# Predictions of a model fitted to DFT for possibly hypothetical materials

We ran ML-PBEsol on LiV3C4 in Cmmm and found that its phonon-limited resistivity at 300 K is 28.6 μΩ cm.

When tetragonal SbZrNb4Zn3 in P4/nmm, No. 129 is calculated with ML-r2SCAN, the phonon-limited resistivity at 300 K is 48 μΩ cm.

When TiPt3 in Pm-3m is calculated with ML-r2SCAN, the phonon-limited resistivity at 300 K is 16.2 μΩ cm.

We ran ML-r2SCAN on trigonal Si3Ge6As4Pd6Pt18 in P3m1, No. 156 and found that its phonon-limited resistivity at 300 K is 31.1 μΩ cm.

We ran ML-r2SCAN on YInGa in Pnma and found that its phonon-limited resistivity at 300 K is 38.3 μΩ cm.

When tetragonal CaMg2Ag2 in I4/mmm, No. 139 is calculated with ML-r2SCAN, the phonon-limited resistivity at 300 K is 8.7 μΩ cm.

We ran ML-r2SCAN on cubic Ir2AgPb in F-43m, No. 216 and found that its phonon-limited resistivity at 300 K is 24.5 μΩ cm.

When orthorhombic Cr3AsP3AuF8 in Pmc21, No. 26 is calculated with ML-r2SCAN, the phonon-limited resistivity at 300 K is 63 μΩ cm.

We ran ML-r2SCAN on cubic SrY3Te4 in Pm-3m, No. 221 and found that its phonon-limited resistivity at 300 K is 41.1 μΩ cm.

When cubic CaMn2 in Fd-3m, No. 227 is calculated with ML-r2SCAN, the phonon-limited resistivity at 300 K is 54 μΩ cm.

When orthorhombic La5Al9CuSi2Rh4 in Cmce, No. 64 is calculated with ML-PBEsol, the phonon-limited resistivity at 300 K is 85 μΩ cm.